Surrogate-model predictions

surrogate DFT-r2SCAN predicts that migration of the Al interstitial in monoclinic ZrO₂ (q=+3) has a migration barrier of 2.17 eV.